Estimated by a model fitted to DFT

[ML-predicted DFT-r2SCAN] ZnTe [F-43m], Fe migration by the interstitial mechanism, zinc-blende, charge 0: migration barrier = 0.55 eV
[estimated DFT-r2SCAN] La2O3 [P-3m1], I migration by the vacancy mechanism, hexagonal, on O's site, paired with a vacancy of O, charge +3: migration barrier = 2 eV
[estimated DFT-r2SCAN] cadmium telluride, cadmium-vacancy-assisted migration of cadmium-site tantalum, doubly negative: migration barrier = 1.41 eV
[ML-predicted DFT-HSE06] SiC [P63mc], Lu migration by the interstitial mechanism, 4H, charge +1: migration barrier = 2.27 eV
[ML-predicted DFT-r2SCAN] aluminum nitride, argon diffusing interstitially, net charge 0: migration barrier = 1.02 eV
[ML-predicted DFT-HSE06] ZnSe [F-43m], F migration by the vacancy mechanism, zinc-blende, on Se's site, paired with a vacancy of Se, charge +3: migration barrier = 1.59 eV
[ML-estimated DFT-HSE06] Si3N4 [P63/m], Sb migration by the interstitial mechanism, β-phase, charge +1: migration barrier = 0.1 eV
[surrogate DFT-r2SCAN] corundum alumina [R-3c], aluminum-vacancy-assisted migration of aluminum-site phosphorus, singly negative: migration barrier = 2.82 eV
[ML-predicted DFT-HSE06] gallium phosphide, gallium-vacancy-assisted migration of gallium-site strontium, net charge -4: migration barrier = 2.49 eV
[estimated DFT-r2SCAN] fluorite-type cobalt disilicide [Fm-3m], silicon-vacancy-assisted migration of silicon-site iodine: migration barrier = 1.88 eV
[surrogate DFT-HSE06] monoclinic zirconia [P21/c], zinc diffusing interstitially, doubly positive: migration barrier = 2.13 eV
[ML-DFT-r2SCAN] zinc oxide, titanium diffusing interstitially, triply positive: migration barrier = 1.21 eV
[surrogate DFT-r2SCAN] rutile tin dioxide [P42/mnm], tantalum diffusing interstitially, net charge +4: migration barrier = 1.3 eV
[surrogate DFT-HSE06] rhombohedral yttrium oxyfluoride [R-3m], titanium diffusing interstitially, net charge +4: migration barrier = 2.24 eV
[ML-predicted DFT-r2SCAN] orthorhombic yttrium fluoride [Pnma], platinum diffusing interstitially, doubly positive: migration barrier = 1.98 eV
[ML-predicted DFT-r2SCAN] ordered ferroelectric HZO [Pc], magnesium diffusing interstitially, net charge 0: migration barrier = 1.61 eV
[ML-estimated DFT-r2SCAN] Nb [Im-3m], Mg migration by the vacancy mechanism, bcc, on Nb's site, paired with a vacancy of Nb: migration barrier = 0.86 eV
[surrogate DFT-r2SCAN] gallium antimonide, tantalum diffusing interstitially, singly positive: migration barrier = 1.34 eV
[ML-predicted DFT-HSE06] aluminum arsenide, lanthanum diffusing interstitially, triply positive: migration barrier = 1.58 eV
[estimated DFT-r2SCAN] anatase titanium dioxide [I41/amd], titanium-vacancy-assisted migration of titanium-site zinc, net charge -4: migration barrier = 2.2 eV
[ML-predicted DFT-r2SCAN] ruthenium, ruthenium-vacancy-assisted migration of ruthenium-site arsenic: migration barrier = 1.94 eV
[ML-estimated DFT-r2SCAN] SnO [P4/nmm], Sb migration by the interstitial mechanism, tetragonal, charge +1: migration barrier = 0.81 eV
[surrogate DFT-r2SCAN] LaAlO3 [R-3c], Sc migration by the interstitial mechanism, rhombohedral, charge +3: migration barrier = 1.88 eV
[surrogate DFT-r2SCAN] bulk 2H-molybdenum disulfide [P63/mmc], chlorine diffusing interstitially, singly positive: migration barrier = 0.72 eV